{"compound": "rubidium bismuth oxide RbBiO3", "space_group": "R-3", "method": "ML-r2SCAN meta-GGA", "mh* (ab plane) [m₀]": 9.1}
{"compound": "BaAc2BeS5", "space_group": "I4/mcm", "method": "ML-r2SCAN meta-GGA", "mh* (ab plane) [m₀]": 0.92}
{"compound": "strontium nickel hydride SrNiH6", "space_group": "R-3m", "method": "ML-r2SCAN meta-GGA", "mh* (ab plane) [m₀]": 0.83}
{"compound": "gallium mercury sulfide Ga2HgS4", "space_group": "I-4", "method": "ML-r2SCAN meta-GGA", "mh* (ab plane) [m₀]": 1.36}
{"compound": "K7Na5SeCl10", "space_group": "R-3m", "method": "ML-r2SCAN+rVV10", "mh* (ab plane) [m₀]": 3.6}
{"compound": "SeH4SeO3", "space_group": "P-421m", "method": "ML-r2SCAN+rVV10", "mh* (ab plane) [m₀]": 4.6}
{"compound": "strontium calcium lead bromide SrCaPbBr6", "space_group": "P42nm", "method": "ML-r2SCAN+rVV10", "mh* (ab plane) [m₀]": 1.77}
{"compound": "radium palladium chloride RaPdCl6", "space_group": "R-3m", "method": "ML-r2SCAN+rVV10", "mh* (ab plane) [m₀]": 1.83}
{"compound": "strontium calcium nickel hydride SrCa2NiH8", "space_group": "P-3m1", "method": "ML-r2SCAN meta-GGA", "mh* (ab plane) [m₀]": 0.50}
{"compound": "CaGaAlS4", "space_group": "P4/nbm", "method": "ML-r2SCAN+rVV10", "mh* (ab plane) [m₀]": 1.01}
{"compound": "francium rubidium mercury hydride FrRb2HgH5", "space_group": "I-42m", "method": "ML-r2SCAN meta-GGA", "mh* (ab plane) [m₀]": 1.41}
{"compound": "cesium lithium sodium arsenide Cs3LiNa2As2", "space_group": "P3m1", "method": "ML-r2SCAN+rVV10", "mh* (ab plane) [m₀]": 2.33}
{"compound": "Cs2ZrAs2S6", "space_group": "P-3", "method": "ML-r2SCAN+rVV10", "mh* (ab plane) [m₀]": 1.39}
{"compound": "sodium thallium gadolinium bromide Na2TlGdBr6", "space_group": "R3", "method": "ML-r2SCAN+rVV10", "mh* (ab plane) [m₀]": 2.92}
{"compound": "cesium rubidium silver fluoride Cs4RbAg3F8", "space_group": "R-3m", "method": "ML-r2SCAN meta-GGA", "mh* (ab plane) [m₀]": 14.3}
{"compound": "Cs7Rb7Y3H28WN19", "space_group": "R3m", "method": "ML-r2SCAN meta-GGA", "mh* (ab plane) [m₀]": 13.3}
{"compound": "silver manganese selenide AgMn3Se4", "space_group": "P42/m", "method": "ML-r2SCAN meta-GGA", "mh* (ab plane) [m₀]": 2.41}
{"compound": "Rb3CaNp2O9", "space_group": "P3m1", "method": "ML-r2SCAN+U", "mh* (ab plane) [m₀]": 19.9}
{"compound": "Sn3CaP2N6", "space_group": "P-3m1", "method": "ML-r2SCAN meta-GGA", "mh* (ab plane) [m₀]": 0.73}
{"compound": "Li2AlGaTe4", "space_group": "I-4", "method": "ML-r2SCAN meta-GGA", "mh* (ab plane) [m₀]": 0.74}
{"compound": "barium manganese oxide Ba6Mn5O15", "space_group": "R32", "method": "ML-r2SCAN+U", "mh* (ab plane) [m₀]": 26.9}
{"compound": "Tl9TeSe2Br3", "space_group": "P63/mmc", "method": "ML-r2SCAN+rVV10", "mh* (ab plane) [m₀]": 0.42}
{"compound": "AcBeH5", "space_group": "R-3c", "method": "ML-r2SCAN meta-GGA", "mh* (ab plane) [m₀]": 0.68}
{"compound": "indium chromium vanadium oxide In2CrVO6", "space_group": "R3", "method": "ML-r2SCAN+U", "mh* (ab plane) [m₀]": 5.4}
{"compound": "potassium cadmium bromide KCd2Br5", "space_group": "I4/mcm", "method": "ML-r2SCAN+rVV10", "mh* (ab plane) [m₀]": 2.15}
{"compound": "Rb10Te4Se", "space_group": "I4/m", "method": "ML-r2SCAN+rVV10", "mh* (ab plane) [m₀]": 10.7}
{"compound": "Rb2CaI2Br2", "space_group": "I4/mmm", "method": "ML-r2SCAN+rVV10", "mh* (ab plane) [m₀]": 2.95}
{"compound": "Fr2YGa5Ge2O14", "space_group": "R-3", "method": "ML-r2SCAN meta-GGA", "mh* (ab plane) [m₀]": 8.1}
{"compound": "TlSbClF3", "space_group": "I-42m", "method": "ML-r2SCAN meta-GGA", "mh* (ab plane) [m₀]": 2.00}
{"compound": "magnesium manganese chloride MgMnCl6", "space_group": "P-31m", "method": "ML-r2SCAN+U+rVV10", "mh* (ab plane) [m₀]": 3.4}
{"compound": "sodium zirconium titanium oxide Na4Zr2Ti3O12", "space_group": "R-3c", "method": "ML-r2SCAN meta-GGA", "mh* (ab plane) [m₀]": 1.41}
{"compound": "cesium gallium tin fluoride CsGaSnF6", "space_group": "P42nm", "method": "ML-r2SCAN+U", "mh* (ab plane) [m₀]": 2.84}